ML-r²SCAN gives crystalline Ga3Hf on amorphous ZrO2 (remark: a learned potential made the glass; this method failed a lab check) an EWF of 3.82 eV.
ML-r²SCAN+rVV10 predicts that I4/mcm Ta5Ge3(110) on P63/mmc Ti3AlC2(0001) (remark: this method failed a lab check) has a work of separation of 4.30 J/m².
ML-HSE06 + SOC predicts that an Al₀.₁₂₅Ga₀.₈₇₅As₀.₇₅P₀.₂₅/Ge₀.₈₄₃₇₅Si₀.₁₅₆₂₅ heterostructure grown on Si₀.₅Ge₀.₅(001) (remark: this method failed a lab check) has a VBM of Al₀.₁₂₅Ga₀.₈₇₅As₀.₇₅P₀.₂₅ relative to Si₀.₁₅₆₂₅Ge₀.₈₄₃₇₅ of -0.62 eV.
ML-r²SCAN gives Ni₂In/O-terminated diamond(100) an interfacial energy σ of -1.92 J/m².
ML-r²SCAN predicts that Ca₆ZnMn(BO₃)₆ in R-3 has an average LTC at 300 K excluding isotope scattering, from r2SCAN Boltzmann transport calculations of 2.48 W/m·K.
ML-r²SCAN with hybrid band edges gives a-Mg₀.₇Zr₀.₃O₀.₉₅N₀.₂₄ on a 4H-SiC substrate (remark: a learned potential made the glass; this method failed a lab check) a conduction band offset (Mg₀.₇Zr₀.₃O₀.₉₅N₀.₂₄ relative to 4H-SiC) of -0.03 eV.
ML-r²SCAN and HSE06 predicts that SrMg₂Al₂N₄ in P4/m has a total (electronic + ionic) dielectric constant of 15.7.
ML-r²SCAN predicts that a neutral C vacancy in La₂C₂O₇ in P1 (C-rich) has a formation energy E_f of 6.32 eV.